Ga<sub>5</sub>Sc<sub>3</sub>Zr (P-62m)
functional: ML-r²SCAN
shear modulus: 68 GPa

Zr4Ge4Si3As (P4mm)
functional: ML-r²SCAN
shear modulus: 93 GPa

bismuth orthoborate (P2<sub>1</sub>/c)
functional: ML-r2SCAN+rVV10
shear modulus: 33.7 GPa

Al<sub>4</sub>B<sub>4</sub>C<sub>3</sub>Y<sub>3</sub> (I4/mmm)
functional: ML-r²SCAN
shear modulus: 98 GPa

ErFe3B2 (P6/mmm)
functional: ML-LDA
shear modulus: 121 GPa

Ca3Mg9Mn4O12 (I-4m2)
functional: ML-r²SCAN
shear modulus: 86 GPa

HLiNiO<sub>5</sub>S (P2<sub>1</sub>/c)
functional: ML-r2SCAN+U
shear modulus: 41.4 GPa

CoSc<sub>4</sub>Te (P4)
functional: ML-r²SCAN
shear modulus: 35.6 GPa